# ML estimates (not simulated directly)

At the ML-r²SCAN level, a LiVOsSi(210) slab (F-43m) (from the bulk band edges) shows an ionization energy of 3.77 eV.